Properties predicted by machine learning for materials that may not exist (not calculations).

an ML model of the study of a defect (r2SCAN, against HSE06's band edges) run on rhombohedral Zn2GeO4, N on the Ge site (remark: further charges may be stable) finished: defect's formation energy in mid-gap, under the growth that favours it = 5.94 eV
ML-r2SCAN with HSE06 band edges run on Sn3Cu3Mn7Na4S9 (space group R3m), Ni on the Cu site, in the growth that favours it most (remark: further charges may be stable) finished: formation energy with Fermi level in mid gap = 0.72 eV
an ML model of the study of a defect (r2SCAN, against HSE06's band edges) run on β-Mg2Si, H in an interstitial position (remark: further charges may be stable) finished: defect's formation energy in mid-gap, under the growth that favours it = 1.40 eV
ML-r2SCAN with HSE06 band edges run on WCu2S4 (space group I-42m), missing S atom, in the growth that favours it most (remark: further charges may be stable) finished: formation energy with Fermi level in mid gap = 3.00 eV
an ML model of the study of a defect (r2SCAN, against HSE06's band edges) run on Zn3TeS2 (space group Cc), Ti on Zn's site (remark: further charges may be stable) finished: defect's formation energy in mid-gap, under the growth that favours it = 1.18 eV
ML-r2SCAN with HSE06 band edges run on InNaGeS3 (space group P21/m), Si on the In site, in the growth that favours it most (remark: further charges may be stable) finished: formation energy with Fermi level in mid gap = 0.87 eV
an ML model of the study of a defect (r2SCAN+rVV10, against HSE06's band edges) run on HgSe (space group P3221), Cr on the Hg site (remark: further charges may be stable) finished: defect's formation energy in mid-gap, under the growth that favours it = 1.03 eV
ML-r2SCAN with HSE06 band edges run on SrSnAl2O6 (space group R-3), Sn antisite on the Sr site, in the growth that favours it most (remark: further charges may be stable) finished: formation energy with Fermi level in mid gap = 1.13 eV
ML-r2SCAN with HSE06 band edges run on Rh3Pa3Sb4 (space group I-43d), F in an interstitial position, in the growth that favours it most (remark: further charges may be stable) finished: formation energy with Fermi level in mid gap = 1.58 eV
ML-r2SCAN+rVV10 with HSE06 band edges run on CdHgS2 (space group Pna21), Tl on the Hg site, in the growth that favours it most (remark: further charges may be stable) finished: formation energy with Fermi level in mid gap = -0.06 eV
ML-r2SCAN+rVV10 with HSE06 band edges run on InGaS2 (space group C2), Ga self-interstitial, in the growth that favours it most (remark: further charges may be stable) finished: formation energy with Fermi level in mid gap = 1.49 eV
ML-r2SCAN with HSE06 band edges run on AlP (space group F-43m), Fe on Al's site, in the growth that favours it most (remark: further charges may be stable) finished: formation energy with Fermi level in mid gap = 1.55 eV
ML-r2SCAN with HSE06 band edges run on TiPb4O10 (space group P-1), Al on the Ti site, in the growth that favours it most (remark: further charges may be stable) finished: formation energy with Fermi level in mid gap = 1.48 eV
ML-r2SCAN with HSE06 band edges run on Cs3ScF6 (space group P4/mnc), Br on F's site, in the growth that favours it most (remark: further charges may be stable) finished: formation energy with Fermi level in mid gap = 0.82 eV
ML-r2SCAN with HSE06 band edges run on YF3 (space group Pnma), interstitial H, in the growth that favours it most (remark: further charges may be stable) finished: formation energy with Fermi level in mid gap = 1.81 eV
ML-r2SCAN with HSE06 band edges run on MgBaO2 (space group Cmcm), La on the Ba site, in the growth that favours it most (remark: further charges may be stable) finished: formation energy with Fermi level in mid gap = -1.09 eV
an ML model of the study of a defect (r2SCAN, against HSE06's band edges, with one trapped carrier's self-interaction removed) run on BiNbO4 (space group Pnna), interstitial Pt (remark: further charges may be stable) finished: defect's formation energy in mid-gap, under the growth that favours it = 1.89 eV
ML-r2SCAN with HSE06 band edges run on Cs2CaGeS4 (space group I-4), Fe on Ca's site, in the growth that favours it most (remark: further charges may be stable) finished: formation energy with Fermi level in mid gap = 0.44 eV
ML-r2SCAN+rVV10 with HSE06 band edges run on ScAgTe2 (space group I-42d), Sc self-interstitial, in the growth that favours it most (remark: further charges may be stable) finished: formation energy with Fermi level in mid gap = 2.42 eV
ML-r2SCAN with HSE06 band edges run on ZnCu2SiTe2S2 (space group C2), P on the S site, in the growth that favours it most (remark: further charges may be stable) finished: formation energy with Fermi level in mid gap = 0.44 eV
ML-r2SCAN with HSE06 band edges run on AgZn3InTe5 (space group P1), Al on Zn's site, in the growth that favours it most (remark: further charges may be stable) finished: formation energy with Fermi level in mid gap = 0.39 eV
ML-r2SCAN with HSE06 band edges run on Hf2RhIrAs2 (space group Pm), interstitial H, in the growth that favours it most (remark: further charges may be stable) finished: formation energy with Fermi level in mid gap = 1.39 eV
ML-r2SCAN+rVV10 with HSE06 band edges run on Hg3CrScNa2S7 (space group P2/m), Pr on the Sc site, in the growth that favours it most (remark: further charges may be stable) finished: formation energy with Fermi level in mid gap = 0.46 eV
ML-r2SCAN+rVV10 with HSE06 band edges run on HgMgSrSe5 (space group I41/amd), Se self-interstitial, in the growth that favours it most (remark: further charges may be stable) finished: formation energy with Fermi level in mid gap = 0.83 eV